Rough figures, taken from calculations and perturbed at random.

Within approximate r2SCAN+rVV10 with HSE06 band edges, the conduction-band edge of the film above that of the substrate for orthorhombic ScAlN$_2$(010) [wurtzite (10-10)] on top of rhombohedral Al$_2$O$_3$(01$\bar{1}$2) comes to -1.84 eV.
For the Ca–H complex (Ca$_{\mathrm{Zr}}$–H$_{\mathrm{i}}$) in m-ZrO$_2$ (remark: the host may rearrange around Ca_Zr(0)), the association energy (positive if bound) for neutral defects at the approximate HSE06 hybrid DFT level of theory is 4.10 eV.
If approximate HSE06 hybrid DFT is used for the F–Ga complex (F$_{\mathrm{O}}$–Ga$_{\mathrm{In}}$) in c-In$_2$O$_3$, the resulting association energy (positive if bound) for neutral defects is 0.66 eV.
If approximate HSE06 hybrid DFT is used for Ag on Cd's site next to In on Cd's site in zinc-blende CdTe (F-43m), the resulting association energy (positive if bound) for E$_F$ at the CBM is 0.5 eV.
